Values estimated by a neural network for real and hypothetical materials.

When Sr3Am2Ta3Cl18F4 (P-1) is calculated with ML-DFT-r2SCAN, the mean electron mass is 16.8 m_e. When monoclinic Rb6LiCaCu3P4 (C2, No. 5) is calculated with ML-r2SCAN+rVV10, the mean electron mass is 0.44 m_e. We ran ML-r2SCAN+rVV10 on monoclinic C4H10INO (P21/c, No. 14) and found that its mean electron mass is 2.47 m_e. We ran ML-r2SCAN+rVV10 on BeHgS2 (Pmc21) and found that its mean electron mass is 0.242 m_e. We ran ML-r2SCAN+rVV10 on monoclinic Sr5PbBr12 (C2/m, No. 12) and found that its mean electron mass is 1.17 m_e. We ran ML-r2SCAN+rVV10 on triclinic Al2Si4O10(O2) (P-1, No. 2) and found that its mean electron mass is 8.5 m_e. We ran ML-r2SCAN+U on monoclinic PdCrF5 (C2/c, No. 15) and found that its mean electron mass is 2.27 m_e. When tetragonal NaLuZn2SnF12 (I422, No. 97) is calculated with ML-DFT-r2SCAN, the mean electron mass is 0.60 m_e. When rhombohedral Sr2O(CN2) (R-3m, No. 166) is calculated with ML-DFT-r2SCAN, the mean electron mass is 0.82 m_e. When garnet-type CGGG is calculated with ML-DFT-r2SCAN, the mean electron mass is 0.37 m_e. We ran ML-r2SCAN+rVV10 on orthorhombic DySBr (Pmmn, No. 59) and found that its mean electron mass is 0.89 m_e. We ran ML-DFT-r2SCAN on monoclinic Na2Au2P2S6 (C2, No. 5) and found that its mean electron mass is 0.50 m_e. We ran ML-r2SCAN+rVV10 on triclinic Si2Ge2Te3Se4 (P-1, No. 2) and found that its mean electron mass is 0.65 m_e. We ran ML-DFT-r2SCAN on monoclinic Li3GeP7 (P21/m, No. 11) and found that its mean electron mass is 0.52 m_e. We ran ML-DFT-r2SCAN on orthorhombic Li2GeSeS2 (Cmc21, No. 36) and found that its mean electron mass is 0.78 m_e. When Mg5Cu2O7 (R-3m) is calculated with ML-HSE06 with spin-orbit coupling where it matters, over all directions, the mean electron mass is 2.01 m_e.